Estimates, from a fitted model

# ML-estimated fundamental band gap [eV]; ML-estimated formation enthalpy [eV/atom]
Cs2KSb (Fm-3m): 1.14 -0.54
H2C6O13: 6.74 -1.23
Si5Bi3N9O: 2.71 -0.79
Ti0.9Yb0.1O2: 3.22 -3.34
Al0.68ZnFe1.32O4: 2.20 -2.19
Ga2Ag2Bi2O3Cl8: 2.80 -1.22
K2Ba4Ti4Br4O11: 3.47 -3.02
Al0.09Ga0.91Sb: 0.83 -0.22
Pr2TeSe2: 1.70 -2.06
Ba2Ta2O7: 4.04 -3.31
ErYW2O9: 3.95 -2.97
Ba3Ag2Sn3Hg3Se13: 1.56 -0.84
BiAsPd2S5: 1.28 -0.36
Ca3WS6 (P21/c): 1.80 -1.62
LaMnAs0.6P0.4O: 0.99 -2.14
Li1.8Sr0.2Eu1.86Nb3O10: 1.95 -3.04